Predictions of a model fitted to DFT for known or invented materials (not calculations):

an ML model of a learned potential run on amorphous Sb28Se72 finished: mass density (ρ) = 5.0 g/cm^3
an ML model of a learned potential run on a-Ge18S35Te47 finished: mass density (ρ) = 4.3 g/cm^3
an ML model of a learned potential run on amorphous Sb13As26Ga61 alloy finished: mass density (ρ) = 5.0 g/cm^3
an ML model of a learned potential run on a-Si0.86Ta0.1Mg0.04O1.026N0.656 finished: mass density (ρ) = 3.3 g/cm^3
an ML model of a learned potential run on a-Sr0.48Ge0.45Ta0.07O1.25N0.203 finished: mass density (ρ) = 4.5 g/cm^3
an ML model of a learned potential run on amorphous 64SiO2–36MgO (mol%) finished: mass density (ρ) = 2.5 g/cm^3
an ML model of a learned potential run on amorphous Sb22Ga18Se60 finished: mass density (ρ) = 5.0 g/cm^3
an ML model of a learned potential run on a-As31Lu5S64 finished: mass density (ρ) = 3.0 g/cm^3
an ML model of a learned potential run on amorphous 69.1SiO2–27.8MgO–3.1Al2O3 (mol%) finished: mass density (ρ) = 2.4 g/cm^3
an ML model of a learned potential run on a-Ge31Ga27Te21Se21 finished: mass density (ρ) = 4.9 g/cm^3
an ML model of a learned potential run on amorphous Si56Ta30Mg14 oxynitride with 30% N finished: mass density (ρ) = 4.5 g/cm^3
an ML model of a learned potential run on a-Ge21Si16Te53Se10 finished: mass density (ρ) = 4.6 g/cm^3
an ML model of a learned potential run on a-Ta0.78Al0.13La0.09O1.388N0.595 finished: mass density (ρ) = 6.1 g/cm^3
an ML model of a learned potential run on amorphous Sc55Mg36Sr9 oxide finished: mass density (ρ) = 3.7 g/cm^3
an ML model of a learned potential run on amorphous 75SiO2–25MgO (mol%) finished: mass density (ρ) = 2.3 g/cm^3
an ML model of a learned potential run on a-As41S59 finished: mass density (ρ) = 3.0 g/cm^3
an ML model of a learned potential run on a-Sb21S63Te16 finished: mass density (ρ) = 3.9 g/cm^3
an ML model of a learned potential run on amorphous As80Al20 oxynitride with 32% N finished: mass density (ρ) = 3.9 g/cm^3
an ML model of a learned potential run on a-Si0.75Mg0.18Ti0.07O1.087N0.488 finished: mass density (ρ) = 2.7 g/cm^3
an ML model of a learned potential run on amorphous As68Y32 oxide finished: mass density (ρ) = 4.2 g/cm^3
an ML model of a learned potential run on amorphous 51.4Ta2O5–35.5Y2O3–13.1SiO2 (mol%) finished: mass density (ρ) = 6.1 g/cm^3
an ML model of a learned potential run on amorphous 69.8SiO2–16.3Al2O3–14TiO2 (mol%) finished: mass density (ρ) = 2.4 g/cm^3
an ML model of a learned potential run on amorphous Sb11As4Se54Te31 finished: mass density (ρ) = 5.1 g/cm^3
an ML model of a learned potential run on a-As19Si18Se39S24 finished: mass density (ρ) = 3.1 g/cm^3